Estimated by a model fitted to DFT

zinc-blende ZnTe, diffusing As interstitials [-1] / estimated HSE06 / kinetic barrier to long-range diffusion: 0.57 eV
fluorite-type CoSi2, Cu_Si–V_Si complex / ML-estimated r2SCAN / migration barrier: 1.73 eV
GaP, C_P bound to a nearest-neighbour P vacancy carrying total charge +2, zinc-blende / ML-r2SCAN / rate-limiting migration barrier: 2.37 eV
GaAs in F-43m, Nb migration by the vacancy mechanism, zinc-blende, on Ga's site, paired with a vacancy of Ga, charge -1 / surrogate r2SCAN / energy barrier for diffusion (excluding formation): 2.11 eV